Surrogate-model predictions

At the ML-r²SCAN+rVV10 level, a Ta<sub>2</sub>GaC(0001)/CaGe<sub>2</sub>O<sub>5</sub>(010) junction (remark: this method failed a lab check: work of separation) shows a work of separation per unit area of 1.86 J/m2.
According to ML-r²SCAN+rVV10, I4/mcm CuAl2(110) on F-43m ZnTe(110) (remark: this method failed a lab check: work of separation) has a work of separation per unit area of 0.81 J/m2.
At the ML-r²SCAN+rVV10 level, P213 RhSi(110) on Immm Rb2PtS2(001) (remark: this method failed a lab check: work of separation) shows a work of separation per unit area of 0.52 J/m2.
According to ML-r²SCAN+rVV10, Ta(110) bonded to wurtzite-type AlN(10−10) (remark: this method failed its lab check) has an interface separation energy of 3.19 J/m2.